A fitted model's guesses for real and hypothetical materials.

compound & space group & theory & CB spin splitting [meV] \\
\hline
C$_{13}$H$_{14}$Cl$_{2}$SiZr & P-1 & ML-r2SCAN + SOC & 0.0 \\
silver gallium selenide & R3 & ML-r2SCAN + SOC & 0.0 \\
C$_{4}$H$_{4}$N$_{6}$Ge$_{4}$Zn & P2$_{1}$2$_{1}$2$_{1}$ & ML-r2SCAN + SOC & 0.1 \\
AuInS2 & P63/mmc & ML-r2SCAN + SOC & 0.0 \\
LiRhI$_{4}$ & C2/m & ML-r2SCAN + SOC & 0.0 \\
K$_{2}$Nb$_{3}$SbO$_{11}$ & R-3c & ML-r2SCAN + SOC & 0.0 \\
Ca$_{2}$GaGeP & P2$_{1}$/m & ML-r2SCAN + SOC & 0.0 \\
Th$_{2}$S$_{5}$ & Pbcn & ML-r2SCAN + SOC & 0.0 \\
K$_{2}$GeBr$_{6}$ & P4/mnc & ML-r2SCAN + SOC & 0.0 \\
Ba$_{2}$Au$_{2}$Cd$_{2}$Se$_{5}$ & C2/m & ML-r2SCAN + SOC & 0.0 \\
BaCaW$_{2}$O$_{8}$ & I-4m2 & ML-r2SCAN + SOC & 0.0 \\
Ba2CaAs2 & P-3m1 & ML-r2SCAN + SOC & 0.0 \\